Surrogate-model predictions

Task: estimate the ML-estimated HSE06 result for a complex of P substituting for O and an O_i interstitial in monoclinic HfO2 (remark: shallow levels aren't counted).
Answer: CBM-referenced depth of ε(+3/+1) 3.02 eV

Task: estimate the estimated HSE06 result for magnesium on the zirconium site beside germanium substituting for hafnium in HfZrO4 (Pc) (an ordered alloy) (remark: shallow levels aren't counted).
Answer: ε(0/-2) referenced to the valence band edge 1.34 eV

Task: estimate the ML-estimated HSE06 result for the Sr_In-Ta_In pair in bixbyite In2O3 (remark: shallow levels aren't counted).
Answer: (+2/+1) level measured from the valence band maximum 0.06 eV

Task: estimate the surrogate HSE06 result for Au on C's site next to Ti on Si's site in 4H-SiC.
Answer: binding energy (positive if they attract) (Au_C(+1) + Ti_Si(0) → Au_C–Ti_Si(+1)) 0.96 eV

Task: estimate the ML-HSE06 result for Ga on Si's site next to K on Si's site in α-quartz SiO2 (remark: shallow levels aren't counted).
Answer: -3/-4 charge-state transition energy above the VBM 4.99 eV

Task: estimate the surrogate HSE06 result for In on Zn's site next to P on Zn's site in wurtzite ZnO.
Answer: binding energy of the neutral pair -0.25 eV

Q: What does estimated HSE06 give for the Ag_Al-Cu_i pair in α-Al2O3?
A: The pair binding energy at total charge +2 is 1.3 eV.

Q: What does estimated HSE06 give for the Mg_Zr substitutional defect with substitutional O on the Zr site as its nearest neighbour in monoclinic ZrO2 (P21/c) (remark: shallow levels aren't counted)?
A: The -1/-2 level relative to the VBM is 1.89 eV.

Q: What does ML-estimated HSE06 give for a S atom occupying a N site next to interstitial Fe in bulk hexagonal BN?
A: The binding energy (Fermi level at the valence band's top) is -2.06 eV.

Task: estimate the ML-estimated HSE06 result for S on Si's site next to interstitial Cr in silicon.
Answer: binding energy (positive if they attract) (S_Si(+1) + Cr_i(+1) → S_Si–Cr_i(+2)) 0.43 eV

Q: What does surrogate r2SCAN give for Lu_Al with a neighbouring V_Al, q = -3 in wurtzite AlN?
A: The long-range migration barrier is 2.85 eV.

Q: What does ML-estimated HSE06 give for one Re atom in place of a host Ga atom paired with Se on the N sublattice at nearest-neighbour distance in hexagonal GaN?
A: The fixed-charge binding energy for Re_Ga(+2) + Se_N(+1) → Re_Ga–Se_N(+3) is -1.06 eV.

Task: estimate the estimated HSE06 result for Ga occupying one Sn site immediately neighbouring Ba on the Sn sublattice in rutile SnO2 (remark: shallow levels aren't counted).
Answer: -2/-3 level relative to the VBM 2.16 eV

Q: What does estimated HSE06 give for K on Ge's site next to a vacancy of Ge in alpha-quartz GeO2 (P3121) (remark: shallow levels aren't counted)?
A: The transition level above valence band (-3/-4) is 5.17 eV.

Q: What does ML-HSE06 give for substitutional Ti on the Ga sublattice next to a Fe atom at an interstitial site in monoclinic Ga2O3?
A: The binding energy of the complex formed via Ti_Ga(0) + Fe_i(+1) → Ti_Ga–Fe_i(+1) is 0.09 eV.

Q: What does ML-HSE06 give for Br on O's site next to Mn on Si's site in HfSiO4 (I41/amd) (remark: shallow levels aren't counted)?
A: The (+2/+1) level measured from the valence band maximum is 1.34 eV.